Predictions of a model fitted to DFT (not simulated directly)

We ran ML-RPBE on the (10-10) surface plane of BaTiGa2O6 in P63mc, #186 and found that its adsorption energy of OOH by RPBE is 3.97 eV.
We ran ML-r2SCAN+U on NiCo3F12 in C2/c and found that its mean electron mass is 11.6 m_e.
When TiMn4Pt15 in P4/mmm is calculated with ML-r2SCAN meta-GGA, the plasma frequency is 4.34 eV.
We ran ML-r2SCAN+rVV10 on 24.2Y2O3·48.4HfO2·27.3ZrO2 glass (remark: a learned potential made the glass) and found that its Young's modulus is 132 GPa.